Estimated by a model fitted to DFT

## wurtzite GaN in #186, Ba–Mn complex (Ba_Ga–Mn_i)
ML-DFT-HSE06 results
complex binding energy (energy released on pairing) for p-type limit, EF = Ev: 0.4 eV

## rock-salt MgO, Sc–Cu complex (Sc_Mg–Cu_i)
estimated DFT-HSE06 results
complex binding energy (energy released on pairing) for Sc_Mg (q = +1) + Cu_i (q = +2) -> (Sc_Mg-Cu_i) (q = +3): -0.87 eV

## wurtzite ZnO in P63mc, As on O's site next to interstitial Na
ML-DFT-HSE06 results
complex binding energy (energy released on pairing) for As_O (q = 0) + Na_i (q = +1) -> (As_O-Na_i) (q = +1): 0.31 eV

## Y2O3 in Ia-3, S migration by the interstitial mechanism, bixbyite, charge -2
ML-estimated DFT-r2SCAN results
migration barrier: 1.66 eV